These calculated values have been blurred a little, so none is exact

compound & space group & system & theory & ε(0/-1) above the valence band maximum [eV] \\
\hline
monoclinic HfO2 & P21/c & nearest-neighbor pair of a Ta atom occupying a Hf site and Lu replacing a Hf atom & approximate HSE06 & 4.75 \\